# Surrogate-model predictions

| formula | space group | functional | result |
|---|---|---|---|
| Pd2Mn3Ti | P63/mmc | ML-DFT (r2SCAN) | spontaneous magnetization 0.02 T |
| Au$_3$Fe$_2$Al$_4$ | Pmmm, no. 47 | ML-DFT (r2SCAN) | estimated E$_{gap}$ with SO coupling 0.0 eV |